R-3m SnSb2Te4 (0001)/P42/nmc HfO2 (101) by ML-r²SCAN+rVV10 with HSE06 band edges → valence band offset of the film with respect to the substrate 3.5 eV
F-43m GaP (110)/P63mc PbI2 (0001) [4H polytype] by ML-r²SCAN+rVV10 with HSE06 band edges → valence band offset of the film with respect to the substrate 0.9 eV
Pnma Sn2S3(001) on R-3m YOF(0001) by ML-r²SCAN+rVV10 with HSE06 band edges → valence band offset of the film with respect to the substrate 2.2 eV
P63mc BeO (11-20)/I-42d ZnGeP2 (110) by ML-r²SCAN+rVV10 with HSE06 band edges → valence band offset of the film with respect to the substrate -3.6 eV
F-43m ScAuSn (100)/Pbca ZnAs (100) by ML-r²SCAN+rVV10 with HSE06 band edges → valence band offset of the film with respect to the substrate 0.6 eV
Fm-3m SrSe(100) on Cmc21 Si2N2O(110) by ML-r²SCAN+rVV10 with HSE06 band edges → valence band offset of the film with respect to the substrate 1.3 eV
P-3m1 Ho2O2Se (0001)/P21/c La2SiO5 (10-1) by ML-r²SCAN+rVV10 with HSE06 band edges (remark: 4f levels left out) → valence band offset of the film with respect to the substrate 2.4 eV
Fm-3m PrN (100)/P-3m1 MgCl2 (0001) by ML-r²SCAN+rVV10 with HSE06 band edges (remark: 4f levels left out) → valence band offset of the film with respect to the substrate 5.7 eV
Pnma YCrO3(110) on P21/c La2Si2O7(001) by ML-r²SCAN+rVV10 with HSE06 band edges → valence band offset of the film with respect to the substrate 1.2 eV
P-4m2 AlInAs2(112) [zincblende (110)] on F-43m GaAs(100), fit 2 by ML-r²SCAN+rVV10 with HSE06 band edges → valence band offset of the film with respect to the substrate -0.2 eV
Pnma CaZrO3 (100)/Pnma Sb2S3 (100) by ML-r²SCAN+rVV10 with HSE06 band edges → valence band offset of the film with respect to the substrate -2.0 eV
R-3c InF3 (01-12)/F-43m InP (110) by ML-r²SCAN+rVV10 with HSE06 band edges → valence band offset of the film with respect to the substrate -4.9 eV
R3m Sb2TeSe2 (0001)/P3221 SiO2 (10-10) by ML-r²SCAN+rVV10 with HSE06 band edges → valence band offset of the film with respect to the substrate 3.8 eV
P31c Si3N4 (10-10)/P21/c La2Si2O7 (011) by ML-r²SCAN+rVV10 with HSE06 band edges → valence band offset of the film with respect to the substrate 1.4 eV
Fm-3m LiCl (100)/Pm-3m LaAlO3 (110) by ML-r²SCAN+rVV10 with HSE06 band edges → valence band offset of the film with respect to the substrate -0.4 eV
P212121 KAs(001) on P42/mnm SnO2(110), fit 2 by ML-r²SCAN+rVV10 with HSE06 band edges → valence band offset of the film with respect to the substrate 3.3 eV